These calculated values have been blurred a little, so none is exact.

We consider monolayer MoTe2 on Td-WTe2, for which the approximate r2SCAN+rVV10 unrelaxed separation energy per unit area is 0.61 J/m².
The approximate r2SCAN+rVV10 with HSE06 band edges data give the CBO (Mg(OH)2 relative to BiClTe) for Mg(OH)2 on BiClTe as 3.45 eV.
When the AlSb/In0.0625Ga0.9375As0.3125Sb0.6875 heterojunction, (001) orientation, at the in-plane lattice constant of InAs is treated with approximate HSE06 with spin–orbit coupling, the CBO (In0.0625Ga0.9375As0.3125Sb0.6875 relative to AlSb) is -0.81 eV.
If you need the E_bind (positive = bound) for (C_{O}–S_{O})•••••• from C_{O}•••••• + S_{O}× for a S–C defect pair (S_{O}–C_{O}) in monoclinic HfO2 (remark: C_O–S_O(+6) may not be converged; the host may rearrange around C_O(+6); C_O(+6) may not be converged; a level of C_O–S_O may be missing), approximate PBE0 gives 1.81 eV.
Based on approximate r2SCAN (Ansatz, on VASP's structure, k points: 4), the segregation energy relative to the bulk for sample 2 of the Si0.5Ge0.5/amorphous Ti0.62(Si,Ge)0.38 junction with Si replaced by As at site 3 of plane 2 (neighbour shell of 1 Ti, 2 Ge and 2 Si) is estimated at -0.57 eV.
Evaluating the VBO (Ge0.90625Sn0.09375 relative to Si0.1875Ge0.8125) for Ge0.90625Sn0.09375/Si0.1875Ge0.8125 on Ge(001) with approximate HSE06 with spin–orbit coupling gives about 0.59 eV.
The metastable (-1/-2) level's depth below the conduction band minimum that approximate HSE06 assigns to a vacancy–La defect pair (V_{O}–La_{Hf}) in ferroelectric orthorhombic HfO2 is 0.55 eV.
